Estimated by a model fitted to DFT

| compound | method | remark | result |
|---|---|---|---|
| PdGa(100) [P2$_{1}$3] on top of YB$_{4}$(001) [P4/mbm] | estimated r2SCAN+rVV10 | - | work of separation (WoS) 2.77 J/m^2 |
| Fd-3m HfMo2(111) on P63/mmc AlTi4N3(0001) | estimated r2SCAN+rVV10 | - | work of separation (WoS) 5.84 J/m^2 |
| Nb₂GaC(10-10)/K₂PtCl₆(110) junction | estimated r2SCAN+rVV10 | this method failed a lab check: work of separation | work of separation (WoS) 1.5 J/m^2 |
| Ge$_{2}$Sb$_{2}$Te$_{5}$(0001) [P$\bar{3}$m1] on top of GdVO$_{4}$(100) [I4$_{1}$/amd] | estimated r2SCAN+rVV10 | - | work of separation (WoS) 0.3 J/m^2 |
| Fm-3m NaI(110) on R-3m SrCN2(01-12) | estimated r2SCAN+rVV10 | - | work of separation (WoS) 0.38 J/m^2 |
| film of Co(0001) on Ta-terminated Ta$_{2}$AlC(0001) | estimated r2SCAN+rVV10 | this method has passed no lab check, and failed one on pairs that react | interfacial cleavage energy 5.2 J/m^2 |
| Ta(110) [Im$\bar{3}$m] on top of Mg$_{2}$GeO$_{4}$(110) [Fd$\bar{3}$m] | estimated r2SCAN+rVV10 | this method failed a lab check: work of separation | work of separation (WoS) 2.8 J/m^2 |
| CdTe(111)B [F$\bar{4}$3m] on top of Li$_{2}$Te(111) [Fm$\bar{3}$m] | estimated r2SCAN+rVV10 | - | work of separation (WoS) 0.68 J/m^2 |
| ScNi$_{2}$(110) [Fd$\bar{3}$m] on top of BaSnO$_{3}$(110) [Pm$\bar{3}$m] | estimated r2SCAN+rVV10 | this method failed a lab check: work of separation | work of separation (WoS) 3.2 J/m^2 |
| film of Na(110) on TiSi(210) | estimated r2SCAN+rVV10 | this method has passed no lab check, and failed one on pairs that react | interfacial cleavage energy 1.11 J/m^2 |
| ScAlO$_{3}$(001) [Pnma] on top of Te$_{2}$O$_{5}$(001) [P2$_{1}$] | estimated r2SCAN+rVV10 | - | work of separation (WoS) 1.33 J/m^2 |
| Fm-3m Co2FeAl(111) on I41/amd ZrSiO4(100) | estimated r2SCAN+rVV10 | this method failed a lab check: work of separation | work of separation (WoS) 1.27 J/m^2 |
| Mo(110) [Im$\bar{3}$m] on top of RbHoS$_{2}$(0001) [R$\bar{3}$m] | estimated r2SCAN+rVV10 | this method failed a lab check: work of separation | work of separation (WoS) 0.3 J/m^2 |
| Rh(111) [Fm$\bar{3}$m] on top of CdAs$_{2}$O$_{6}$(10$\bar{1}$1) [P$\bar{3}$1m] | estimated r2SCAN+rVV10 | this method failed a lab check: work of separation | work of separation (WoS) 1.57 J/m^2 |
| MnPt(110) [P4/mmm] on top of SrIn$_{2}$P$_{2}$(10$\bar{1}$0) [P6$_{3}$/mmc] | estimated r2SCAN+rVV10 | this method failed a lab check: work of separation | work of separation (WoS) 1.76 J/m^2 |
| Pt$_{2}$B(0001) [P6$_{3}$/mmc] on top of Ti$_{2}$O(0001) [P$\bar{3}$m1] | estimated r2SCAN+rVV10 | - | work of separation (WoS) 6.01 J/m^2 |
| TiSi$_{2}$(010) [Cmcm] on top of SrMg(110) [Pm$\bar{3}$m] | estimated r2SCAN+rVV10 | - | work of separation (WoS) 2.19 J/m^2 |
| MoP(10$\bar{1}$1) [P$\bar{6}$m2] on top of TiB$_{2}$(10$\bar{1}$2) [P6/mmm] | estimated r2SCAN+rVV10 | - | work of separation (WoS) 4.04 J/m^2 |
| Fe$_{2}$B(001) [I4/mcm] on top of Sc$_{3}$InN(100) [Pm$\bar{3}$m] | estimated r2SCAN+rVV10 | - | work of separation (WoS) 3.22 J/m^2 |
| RhSi(110) [P2$_{1}$3] on top of IrO$_{2}$(100) [P4$_{2}$/mnm] | estimated r2SCAN+rVV10 | - | work of separation (WoS) 3.13 J/m^2 |
| Sn(100) [I4$_{1}$/amd] on top of CuSe$_{2}$(010) [Pnnm] | estimated r2SCAN+rVV10 | - | work of separation (WoS) 0.66 J/m^2 |
| Pm-3m ScRh3(111) on P6/mmm LaZn5(0001) | estimated r2SCAN+rVV10 | - | work of separation (WoS) 3.68 J/m^2 |
| Mo$_{3}$B$_{2}$(110) [P4/mbm] on top of ZnCN$_{2}$(110) [I$\bar{4}$2d] | estimated r2SCAN+rVV10 | this method failed a lab check: work of separation | work of separation (WoS) 1.5 J/m^2 |
| YSe(100) [Fm$\bar{3}$m] on top of Pd(111) [Fm$\bar{3}$m] | estimated r2SCAN+rVV10 | - | work of separation (WoS) 3.13 J/m^2 |